Machine-learning estimates, not calculations

TaNi₂(001) deposited on TiTc(111) by ML-predicted r²SCAN+rVV10 → work of separation W_sep 4.75 J/m²
P4/nmm TaMoN(001) on R-3m B13C2(01-15) by ML-predicted r²SCAN+rVV10 → work of separation W_sep 1.78 J/m²